Properties predicted by machine learning.

Q: What does ML-r2SCAN+rVV10 give for the (112) surface of LaGaCl4 [I41/amd]?
A: The valence band maximum below the vacuum level is 6.50 eV.

Task: estimate the ML-r2SCAN+rVV10 result for amorphous Al87Si13 oxide (remark: a learned potential made the glass).
Answer: energy of formation -3.18 eV atom⁻¹

Task: estimate the ML-DFT (r2SCAN) result for PbPdMoNi [P-3m1].
Answer: bulk modulus B 100 GPa

Task: estimate the ML-r2SCAN with HSE06 band edges result for a film of MgIn on AlN(0001) (remark: this method failed a lab check).
Answer: electron Schottky barrier 2.51 eV

Task: estimate the ML-hybrid DFT (HSE06) result for the (100) surface plane of Sn3O4 (tritin tetraoxide) [P21/c] (from the bulk band edges).
Answer: valence band maximum below the vacuum level 5.47 eV

Q: What does ML-r2SCAN+rVV10 with HSE06 band edges give for Ni(001) on BaF2(110) (fluorite structure)?
A: The electron Schottky barrier is 3.48 eV.

Task: estimate the ML-DFT (r2SCAN) result for AlCoFeB [F-43m].
Answer: ΔEf -0.22 eV atom⁻¹

Q: What does ML-DFT (r2SCAN) give for the amorphous SiO2/HfO2 interface with 10.9×10¹⁴ cations per cm² (50% Be, 50% Tl) added as an oxide layer (remark: a learned potential made the glass; this method failed a lab check; the HfO2 is largely crystalline)?
A: The gate threshold voltage shift is -0.720 V.

Q: What does ML-hybrid DFT (HSE06) give for the (10-11) surface plane of ZnAs2S6 [P-31m] (from the bulk band edges)?
A: The valence band maximum below the vacuum level is 6.48 eV.

Task: estimate the ML-r2SCAN+rVV10 result for the ML MoSSe (S side down)/AuAl2(111) interface.
Answer: work per unit area to rigidly separate the interface 0.76 J/m²

Task: estimate the ML-DFT (r2SCAN) result for largely disordered PbTi on top of a-HfO2 (remark: a learned potential made the glass).
Answer: unrelaxed Wad 1.72 J/m²

Task: estimate the ML-r2SCAN+rVV10 result for amorphous (Nb2O5)0.67(La2O3)0.33 (remark: a learned potential made the glass).
Answer: dens. 5.15 g cm⁻³

Q: What does ML-r2SCAN+rVV10 give for P4/mmm BaNb4O6(001) on Fm-3m Cu(110), fit 4 (remark: this method failed a lab check)?
A: The ideal work of separation is 1.49 J/m².

Task: estimate the ML-DFT (r2SCAN) result for Y8SiTe4S3 [R-3m].
Answer: electron-phonon resistivity at 300 K 50 uOhm cm

Q: What does ML-r2SCAN+rVV10 give for amorphous Fe69Y31 oxynitride with 24% N (remark: a learned potential made the glass)?
A: The dens. is 5.23 g cm⁻³.

Q: What does an ML model of a dielectric-dependent hybrid + SOC give for the β-Sc0.25In0.5Ga1.25O3/β-Al1.5In0.25Ga0.25O3 interface, (001) orientation, at the in-plane lattice constant of β-Al0.75In0.5Ga0.75O3 (remark: this method failed a lab check)?
A: The valence band discontinuity ΔEv (positive if higher in β-Sc0.25In0.5Ga1.25O3) is 0.42 eV.

Q: What does ML-r2SCAN+rVV10 give for a Pm-3m LuPd(111)/R-3 CrCl3(0001) stack (remark: this method failed a lab check)?
A: The ideal work of separation is 1.42 J/m².

Task: estimate the ML-DFT (r2SCAN) result for the (210) surface plane of FeY3Ca [Pm-3m].
Answer: E_ads(Cl) from r2SCAN -3.31 eV

Task: estimate the ML-DFT (r2SCAN) result for SnZnAl6Li2Se19 [Pc].
Answer: predicted VBM–CBM gap 1.42 eV

Task: estimate the ML-DFT (r2SCAN) result for the (001) surface plane of ScCaSe2 [P4/nmm].
Answer: work function φ 2.39 eV

Task: estimate the ML-hybrid DFT (HSE06) result for the (010) surface plane of Ra7SiBi2O14 [Cmcm] (from the bulk band edges).
Answer: valence band maximum below the vacuum level 4.31 eV

Task: estimate the ML-hybrid DFT (HSE06) result for Cu3GaSr5Ba3 [P3m1].
Answer: predicted VBM–CBM gap 0.00 eV

Task: estimate the ML-DFT (r2SCAN) result for Au8InZnY [Pmmm].
Answer: electron-phonon resistivity at 300 K 20.3 uOhm cm

Q: What does ML-r2SCAN+rVV10 give for Cu27Te20 [P-4]?
A: The bulk modulus B is 65 GPa.